Predictions of a model fitted to DFT for real and hypothetical materials (not first-principles results).

1. HfPd on amorphous HfO2: ML-r2SCAN (remark: a learned potential made the glass; this method failed a lab check) effective work function 3.6 eV
2. rhombohedral Rb2Co2Si2SnTe11 in R-3, No. 148, at a temperature of 300 K: ML-r2SCAN+rVV10 lattice thermal conductivity κl in the absence of isotopic disorder 0.5 W/m-K
3. BaNb2O6 in Pbam: ML-r2SCAN ion-clamped dielectric constant 4.9
4. 43.7ZrO2-14.9Sc2O3-28.7TiO2-12.6GeO2 glass (mol%): ML-r2SCAN with HSE06's shift (remark: a learned potential made the glass; this method failed a lab check) estimated optical band gap (Tauc) 4.5 eV
5. Na0.5Ag0.5TaO3/K0.5Ag0.5Ta0.5Sb0.5O3 on BiAl0.25Sc0.75O3(001): an ML model of a dielectric-dependent hybrid+SOC (remark: this method failed a lab check) barrier height for electrons going from the first layer to the second layer 0.6 eV
6. 1L-WSi2N4/W(100) interface: ML-r2SCAN+rVV10 with HSE06 band edges (remark: this method failed a lab check) φBn 0.3 eV
7. tetragonal magnesium molybdate in I41/a, No. 88, Mg diffusion via vacancies, ion charge: 2, path: the easiest: ML-HSE06 on a learned potential's paths migration energy barrier 1.5 eV
8. GaN(0001) contacted by Y2Au: ML-r2SCAN with HSE06 band edges (remark: this method failed a lab check) φBn 0.9 eV
9. RuGa2(111)/cubic GaN(110) stack: ML-r2SCAN+rVV10 with HSE06 band edges barrier height for holes going from the film to the substrate 2.3 eV
10. (11-20)-oriented rhombohedral ZnGaPS surface in R3m, No. 160: ML-r2SCAN+rVV10 VBM depth below vacuum 5.9 eV
11. monoclinic C22H16O2 in Pc, No. 7: ML-r2SCAN+rVV10 hole mass 6 mₑ
12. amorphous Sb42Ge12Se46: ML-r2SCAN with HSE06's shift (remark: a learned potential made the glass; this method failed a lab check) estimated optical band gap (Tauc) 0.8 eV
13. GaN(000-1) contacted by Lu: ML-r2SCAN with HSE06 band edges (remark: this method failed a lab check) φBn 0.3 eV
14. (11-20)-oriented hexagonal CeNiZn surface in P-62m, No. 189: ML-r2SCAN surface energy σ 1.2 J/m2
15. Immm Na2PtO2(011) on P63/mmc AgCoO2(10-10): ML-r2SCAN+rVV10 with HSE06 band edges barrier height for holes going from the film to the substrate 1.1 eV
16. orthorhombic C10H8Br2CdN2 in Pban, No. 50: ML-r2SCAN+rVV10 hole mass 2.5 mₑ
17. orthorhombic Cr5MnIr6 in Immm, No. 71: ML-r2SCAN estimated energy gap 0.0 eV
18. orthorhombic ordered MgTe0.75S0.25 in Pmn21, No. 31, N-on-S substitution: ML-r2SCAN+rVV10 with HSE06 band edges (remark: further charges may be stable) transition level ε(0/-) measured from the VBM 0.5 eV
19. orthorhombic Cu3Ru6Pt3O20 in Pmmm, No. 47: ML-r2SCAN modulus of rigidity (G) 82 GPa
20. La3Lu gate electrode on a-ZrO2: ML-r2SCAN (remark: a learned potential made the glass) unrelaxed Wad 4.1 J/m2
21. tetragonal calcium titanium trioxide in I41/a, No. 88, H in an interstitial position, under the most favorable growth conditions for the defect: ML-r2SCAN with HSE06 band edges (remark: further charges may be stable) ΔHf (EF = E_VBM + Eg/2) 0.2 eV
22. monoclinic TlBiSnS3 in P21/m, No. 11: ML-r2SCAN+rVV10 hole mass 0.5 mₑ
23. 1L-ZrS2/Ni(111) interface: ML-r2SCAN+rVV10 work per unit area to rigidly separate the interface 1.6 J/m2
24. tetragonal Al8Pd6PtAu in P4/mmm, No. 123: ML-r2SCAN estimated energy gap 0.0 eV
25. tetragonal YMgAl4 in P4/mmm, No. 123: ML-r2SCAN unscreened plasma frequency ωp from the r²SCAN functional 5.1 eV
26. tetragonal ordered Ba0.25Sr0.75CaMg0.75Zn0.25Sb2 in P-421m, No. 113: ML-r2SCAN+rVV10 (remark: without LO-TO splitting) maximum zone-center phonon frequency (no LO-TO splitting) 272 cm⁻¹
27. CdTe(001) contacted by Pt3Pb: ML-r2SCAN specific interface energy γi 0.2 J/m2
28. 47.5K2O-22Al2O3-30.5SiO2 glass (mol%): ML-r2SCAN (remark: a learned potential made the glass) static relative permittivity 7.4
29. (001)-oriented monoclinic Li3Zn16Si3Pd6Rh6 surface in Pm, No. 6: ML-r2SCAN workfunction 4.2 eV
30. Ge11Sb15Se40Te34 glass: ML-HSE06 (remark: a learned potential made the glass) estimated bandgap energy with band tails omitted 1.6 eV
31. hexagonal La2PdAl3 in P63/mmc, No. 194: ML-r2SCAN Drude plasma energy ħΩ_p 3.3 eV
32. ZrSiO4(101) with a NiAl(110) overlayer: ML-r2SCAN+rVV10 (remark: this method failed a lab check) W_sep 1.3 J/m2